Rough figures, taken from calculations and perturbed at random.

We report the approximate HSE energy of segregation to the interface from within Si0.5Ge0.5 for Sn_Ge or Sn_Si at the Si0.5Ge0.5/Si(001) interface (1.69×10¹⁴ per cm²) (remark: the alloy is an ordered stand-in) as 0.00 eV.
For Al- or Ga-site B at the AlN-on-GaN(0001) interface (2.85×10¹⁴ per cm²), we find the approximate r²SCAN partitioning energy (bulk AlN minus bulk GaN) to be about 0.14 eV.
The approximate PBE0 value of the E(0/2−) - E_VBM for Cl on O's site next to Ga on Zr's site in monoclinic ZrO2 (P21/c) is about 5.6 eV.
Within approximate LDA (VASP, on a learned potential's structure, mesh ang: 32), the segregation energy per point defect for the second variant of the (10-14) grain boundary in ruthenium with the atom at its most crowded site removed comes to about -2.87 eV.
For reference, the approximate r2SCAN (Ansatz, unrelaxed, cells: 4, k points: 2) dopant segregation energy referenced to the bulk for a-Ti0.50(Si,Ge)0.50/Si0.5Ge0.5 contact sample 10 with Al incorporated on Ge site 2 (layer 1, neighbouring atoms: 3 Ti, 2 Ge, 1 Si) is about -0.15 eV.
In the approximate HSE06 (Ansatz, unrelaxed, k points: 2, spin orbit: False) description of an atom of antimony inserted among 4 Ti and 5 Si neighbours in a void of the amorphous Ti0.50Si0.50 contact film on Si (sample no. 23, site no. 1), the change in n-type Schottky barrier height is about -0.17 eV.
We report the approximate r2SCAN+rVV10 with HSE06 band edges barrier height Φ_Bn for Cr(110) bonded to LiCl(001) as about 3.4 eV.
For the 2D heterostructure MoxW1−xTe2 (x = 0.5)/ZrS2 (remark: unreliable, as it has next to no gap; this method failed a lab check: barrier for holes), the valence band discontinuity ΔE_v (positive if higher in ZrS2) expected from approximate r2SCAN+rVV10 with HSE06 band edges is about -1.92 eV.
For reference, the approximate LDA (Quantum ESPRESSO, on a learned potential's structure) segregation energy per point defect for a Σ9(114) iridium grain boundary with phosphorus in interstice 1 and hydrogen in interstice 3 is about -1.40 eV.
The conduction band discontinuity ΔE_c (positive if higher in WSeTe) that approximate r2SCAN+rVV10 with HSE06 band edges assigns to the 2D heterostructure WSeTe/WSi2N4 is -0.37 eV.
Here the valence band discontinuity ΔE_v (positive if higher in In0.3125Ga0.6875As0.4375P0.5625) for an In0.3125Ga0.6875As0.4375P0.5625/In0.25Al0.75As0.4375P0.5625 heterostructure, strained to Al0.375Ga0.625As (001) is given by approximate HSE06+SOC as about 0.50 eV.
With exchange and correlation described by approximate HSE06+SOC, the valence band discontinuity ΔE_v (positive if higher in In0.0625Al0.9375N) for an InxAl1−xN (x = 0.0625)/In0.0625Al0.8125Ga0.125N heterostructure, strained to AlN (10−10) (remark: this method failed a lab check: barrier for holes) is about -0.14 eV.
The approximate r²SCAN data give the solute segregation energy at the strongest trapping site for Cd in Mo at 500 K as about -1.23 eV.
Based on approximate r2SCAN+rVV10 with HSE06 band edges, the valence band discontinuity ΔE_v (positive if higher in WSTe) for the 2D heterostructure ZrSe2/WSTe (remark: unreliable, as it has next to no gap; this method failed a lab check: barrier for holes) is estimated at 0.44 eV.
The approximate r²SCAN number for the valence band discontinuity ΔE_v (positive if higher in InAs) of the interface of InAs on GaSb(001) is -0.5 eV.
For the energy of segregation from the silicon interior to the interface for C in place of Ge or Si at the interface of Si0.75Ge0.25 on Si(110) (1.19×10¹⁴ per cm²) (remark: the alloy is an ordered stand-in), the approximate r²SCAN value is -0.10 eV.
